Machine-learning estimates, not calculations

surrogate r²SCAN+rVV10 gives Zr(10-11) deposited on NiS(10-11) a separation work of 4.14 J/m^2.
surrogate r²SCAN+rVV10 gives Fe3O4(100) deposited on NbO(100) a separation work of 3.71 J/m^2.